{"compound": "Rh4BiSr2Si3", "space_group": "P-4m2", "method": "ML-r2SCAN meta-GGA", "lowest plasmon excitation energy [eV]": 15.0}
{"compound": "Zr3Hf4ScSb8", "space_group": "Immm", "method": "ML-r2SCAN meta-GGA", "average elastic wave velocity vm [km/s]": 2.67}
{"compound": "Ba3Ag3Sn6As3Au4", "space_group": "P2/m", "method": "ML-r2SCAN meta-GGA", "total DOS at the Fermi energy calculated with SOC [per eV per atom]": 0.312}
{"compound": "TiRuB4", "space_group": "P6/mmm", "method": "ML-r2SCAN meta-GGA", "imaginary part of the dielectric constant at a wavelength of 633 nm": 21.1}